At the ML-r2SCAN+U level, Co3Hg3MnO8 (R-3m) shows a largest phonon frequency in the Brillouin zone of 678 1/cm.

At the ML-r2SCAN level, ordered In1.5Ga0.5O3 (Cmc2_1) shows a largest phonon frequency in the Brillouin zone of 706 1/cm.

According to ML-r2SCAN+U, InErO3 (Pnma) has a largest phonon frequency in the Brillouin zone of 664 1/cm.

According to ML-r2SCAN+U, Cu2Ti8Mg7Ca14O46 (P2/c) has a largest phonon frequency in the Brillouin zone of 850 1/cm.

At the ML-r2SCAN+rVV10 level, TlLiSe (P4/nmm) shows a largest phonon frequency in the Brillouin zone of 392 1/cm.

According to ML-r2SCAN, ZnGeSiO5 (Pc) has a largest phonon frequency in the Brillouin zone of 1101 1/cm.

At the ML-r2SCAN+rVV10 level, MnSbGe4 (C2/m) shows a largest phonon frequency in the Brillouin zone of 264 1/cm.

According to ML-r2SCAN+U, LiScVO5H (P-1) has a largest phonon frequency in the Brillouin zone of 3696 1/cm.

At the ML-r2SCAN level, TlYBeF6 (P21/m) shows a largest phonon frequency in the Brillouin zone of 880 1/cm.

At the ML-r2SCAN level, Al2Ca (Fd-3m) shows a largest phonon frequency in the Brillouin zone of 330 1/cm.

According to ML-r2SCAN, Pt3Zn2Al4Li3 (Cmmm) has a largest phonon frequency in the Brillouin zone of 443 1/cm.

At the ML-r2SCAN+U level, WNi3O6 (R3) shows a largest phonon frequency in the Brillouin zone of 814 1/cm.